Neural-network predictions for real and hypothetical materials (not simulated directly).

* ZrN on InGaAs2(110): ML-r2SCAN interface energy 1.48 J/m²